Predictions of a model fitted to DFT for real and hypothetical materials (not simulated directly):

amorphous Al76Ge13B11 oxide was studied in ML-r2SCAN+rVV10 (remark: a learned potential made the glass), where its Young's modulus equals 141 GPa. Within ML-r2SCAN+U+rVV10, NpHg2O4 (P-1, triclinic) is found to have a ΔE_f of -1.82 eV per atom. the Cr (110)/ML MoS2 contact was studied in ML-r2SCAN+rVV10, where its work of adhesion W_adh for rigid separation equals 2.08 J/m2. Within ML-r2SCAN+rVV10, ZnSrSe2 (Pmc21, orthorhombic) is found to have a m_e* of 0.243 mₑ. The (102) surface of Ca2CoFeO3S (P4/nmm) was studied in ML-r²SCAN, where its ionization potential equals 3.16 eV. Within ML-r²SCAN, a single Ca ↔ Hf site swap in HfCaN2 (P4/nmm, tetragonal) (charge: 0) is found to have a formation energy of a close antisite pair of 1.86 eV. Pm-3m MgAg(100) on Pna21 ZnSiN2(100) was studied in ML-r2SCAN+rVV10 with HSE06 band edges (remark: this method failed a lab check), where its barrier height Φ_Bn equals 2.27 eV. Within ML-r2SCAN+rVV10, Pb(001) on NiSi(111) (MnP structure) (remark: this method failed a lab check) is found to have a work of separation of 1.45 J/m2. Within ML-r2SCAN+rVV10, the BaI2O6(1 0 1) surface (Fdd2, orthorhombic) is found to have a surface formation energy of 0.49 J/m2. LaZnThN3 (P21/m) was studied in ML-r²SCAN, where its effective mass of holes equals 1.11 mₑ. the BiPt6Sb(0 0 1) surface (Pmma, orthorhombic) was studied in ML-r²SCAN, where its surface formation energy equals 0.62 J/m2. Within ML-r2SCAN+rVV10, C12H12N10CaO4Te2 (P-1, triclinic) is found to have a m_e* of 5.4 mₑ. Within ML-r2SCAN+rVV10 with HSE06 band edges, monolayer PdS2 on Ga(010) (remark: this method failed a lab check) is found to have a barrier height Φ_Bn of 0.63 eV. Within ML-r2SCAN+rVV10 with HSE06 band edges, the CuSe2 (101)/CuInTe2 (001) interface (remark: this method failed a lab check) is found to have a barrier height Φ_Bn of 0.60 eV. the interface between ZrMo2 and CdSe (000-1) was studied in ML-r²SCAN, where its interfacial energy per unit area (γ_int) equals 0.00 J/m2. Within ML-r²SCAN, In3Al2Sc6Mg3Ca6 (P21/m, monoclinic) is found to have a bulk modulus of 42.7 GPa. Within ML-r2SCAN+U and HSE06, Fe2MoO4 (C2/m) is found to have a static dielectric constant ε_0 of 12.6. The (111) surface of NaCdSCl (P4/mmm) was studied in ML-r²SCAN, where its surface formation energy equals 0.33 J/m2. Within ML-r²SCAN, the Al(Nb) alloy at 650 K is found to have a ΔG_seg at grain boundaries of -0.37 eV. Within ML-r²SCAN, ZrZnN2 (Pna21, orthorhombic) (300 K) is found to have a lattice thermal conductivity κ_pure of isotopically pure material of 14.7 W m⁻¹ K⁻¹. Sn4C (I41/a, tetragonal) was studied in ML-r²SCAN, where its ΔE_f equals 0.18 eV per atom. Ac2Cu2O5 (Pbam) was studied in ML-r2SCAN+U, where its rigidity modulus equals 62 GPa. Within ML-r²SCAN, Mg3Ca6Si2O12 (P21, monoclinic) is found to have an electronic part of the relative permittivity at the r²SCAN level of 3.45. The (10-1) surface of Gd2B4O9 (P-1) (from the bulk band edges) was studied in ML-HSE06, where its ionization potential equals 7.98 eV. Na2O (111) with a Co (0001) overlayer was studied in ML-r2SCAN+rVV10 (remark: this method failed a lab check), where its work of separation equals 0.60 J/m2. Within ML-r2SCAN+U, the Cu3TiO5(1 0 0) surface (Fm-3m, cubic) (from the bulk band edges) is found to have an ionization potential of 5.69 eV. CrInCu2S4 (P-3m1, trigonal) (300 K) was studied in ML-r2SCAN+U, where its lattice thermal conductivity κ_pure of isotopically pure material equals 6.8 W m⁻¹ K⁻¹. Within ML-r²SCAN, the (001) surface of Cu12Al3Ge (P4/mmm) is found to have a surface formation energy of 1.52 J/m2. Within ML-r²SCAN, InIrTi4 (C2/m, monoclinic) is found to have a free-carrier plasma frequency of 2.90 eV. Within ML-r²SCAN, BiZr7Pr4Sr4O26 (P1, triclinic) is found to have a bulk modulus of 153 GPa. WRh2O6 (P312, trigonal) was studied in ML-HSE06, where its static dielectric constant ε_0 equals 21.2. Within ML-r²SCAN, Pd4Mg2La3 (C2/m, monoclinic) is found to have a bulk modulus of 65 GPa.